Estimates, from a fitted model

For each compound: ML-estimated Debye characteristic temperature [kelvins]; ML-estimated mean atomic volume [Å³]; ML-estimated ΔH_f [eV/atom]
NbAlNi1.94Mo0.06, 290 13.38 -0.42
Ca2YCs2.7Rb0.3O6.85, 287 19.12 -2.4
Ba-Li-Cd compound BaLi4.74Cd8.26, 212 22.2 -0.24
La3Pd20P6, 242 16.08 -0.75
Gd5Sn2B, 227 26.4 -0.68
LaHf2Sb2, 211 25.2 -0.9
S3Ir [Pm-3n], 400 16.22 -0.47
ErZnPd, 221 19.17 -0.76
CaNi4Sb12 (calcium nickel antimonide), 263 23.0 -0.27
Y-Pt-Ta-Mg compound YPtTa0.05Mg0.95, 223 21.0 -0.9
Tl8SnSe6 (thallium tin selenide), 116 29.2 -0.39
Cu3CrS6 (copper chromium sulfide), 281 18.80 -0.42
LuZrSi (lutetium zirconium silicide) [No. 62], 308 21.3 -0.77
BaAgY, 153 35.0 -0.18
Ca5B12Rh19 [No. 189], 485 12.79 -0.61
V-Ta compound V0.86Ta0.14, 331 14.39 -0.05
Fe-Ni compound Fe0.54Ni0.46, 410 11.50 -0.05
Mo-Re compound Mo0.97Re0.03 [No. 229], 451 15.51 -0.02
TiCdAs (titanium cadmium arsenide), 272 18.87 -0.56
Ho-Mg-Ni compound Ho3Mg2Ni6, 290 16.77 -0.38
Ta-In-Sn compound Ta4.77In0.12Sn3.88, 287 20.0 -0.13
YbLaSeSO, 249 21.3 -2.8
SiB2C [R-3m], 1083 9.42 -0.10
Li-Be compound LiBe13, 1222 8.64 -0.06